Machine-learning estimates, not calculations

We ran surrogate r2SCAN+rVV10 on fcc Ni (100) on a hexagonal BaAgP (10-10) substrate (remark: this method failed a lab check: work of separation) and found that its work of separation is 2.17 J/m2.